Machine-learning estimates, not calculations

Formula  Functional  Remark  Interfacial work of separation [J m⁻²]
film of C(0001) [P6$_3$/mmc] on ScAl$_3$(110) [Pm$\bar{3}$m]  surrogate r2SCAN+rVV10  -  0.45
film of Ni(111) [Fm$\bar{3}$m] on PrMg$_2$(111) [Fd$\bar{3}$m]  surrogate r2SCAN+rVV10  -  3.17
film of Ni$_3$P(100) [I$\bar{4}$] on Te$_2$SO$_7$(010) [Pmn2$_1$]  surrogate r2SCAN+rVV10  this method failed a lab check: work of separation  0.59
film of Cu$_2$WS$_4$(001) [I$\bar{4}$2m] on ZrO$_2$(110) [Pca2$_1$]  surrogate r2SCAN+rVV10  -  0.5